Properties predicted by machine learning for materials that may not exist

rhombohedral SrLaSbTe (space group R3m), Co_Sb | ML-r²SCAN+rVV10 with HSE06 band edges (remark: further charges may be stable) | (0/1-) thermodynamic transition level above the valence band edge 0.4 eV
Te (space group P3121), Br on Te's site | ML-HSE06 hybrid DFT (remark: further charges may be stable) | (0/1-) thermodynamic transition level above the valence band edge 0.5 eV
monoclinic ordered Sr0.2Ca0.8O (space group C2/m), Zn_Sr | ML-r²SCAN with HSE06 band edges (remark: further charges may be stable) | (0/1-) thermodynamic transition level above the valence band edge 4.7 eV
orthorhombic NaZn4(BO3)3 (space group Ama2), V_O | ML-DD-RSH-CAM (remark: further charges may be stable) | (0/1-) thermodynamic transition level above the valence band edge 7.0 eV
monoclinic La2Sn2SiO9 (space group C2/m), V_Si | ML-r²SCAN with HSE06 band edges (remark: further charges may be stable) | (0/1-) thermodynamic transition level above the valence band edge 2.3 eV
RuGe (space group P213), Mn on Ge's site | ML-DD-RSH-CAM (remark: further charges may be stable) | (0/1-) thermodynamic transition level above the valence band edge 0.2 eV
HfSe2 (space group P-3m1), N on Se's site | ML-HSE06 hybrid DFT (remark: further charges may be stable) | (0/1-) thermodynamic transition level above the valence band edge 0.0 eV
orthorhombic BaAg2HfSe4 (space group I222), Ag_Ba | ML-r²SCAN+rVV10 with HSE06 band edges (remark: further charges may be stable) | (0/1-) thermodynamic transition level above the valence band edge 0.0 eV
monoclinic Ca2V2O7 (space group C2/m), Al_V | ML-r²SCAN with HSE06 band edges (remark: further charges may be stable) | (0/1-) thermodynamic transition level above the valence band edge 1.8 eV
rhombohedral CuGeAsS (space group R3m), C_As | ML-r²SCAN with HSE06 band edges (remark: further charges may be stable) | (0/1-) thermodynamic transition level above the valence band edge 0.0 eV
monoclinic Mn2Ti4O9F2 (space group C2/m), Al_Ti | ML-DD-RSH-CAM (remark: further charges may be stable) | (0/1-) thermodynamic transition level above the valence band edge 1.5 eV
Ba5SrO6 (space group C2/m), Cr on Ba's site | ML-r²SCAN with HSE06 band edges (remark: further charges may be stable) | (0/1-) thermodynamic transition level above the valence band edge 3.2 eV
monoclinic CsFeO2 (space group P2_1), V_Cs | ML-HSE06 hybrid DFT (remark: further charges may be stable) | (0/1-) thermodynamic transition level above the valence band edge 0.7 eV
rhombohedral ScBO3 (space group R-3c), Ge_B | ML-r²SCAN with HSE06 band edges (remark: further charges may be stable) | (0/1-) thermodynamic transition level above the valence band edge 4.4 eV
monoclinic K6Si2O7 (space group P2_1/c), N_O | ML-HSE06 hybrid DFT (remark: further charges may be stable) | (0/1-) thermodynamic transition level above the valence band edge 2.7 eV
Al4CO4 (space group Cmc21), N on O's site | ML-HSE06 hybrid DFT (remark: further charges may be stable) | (0/1-) thermodynamic transition level above the valence band edge 2.2 eV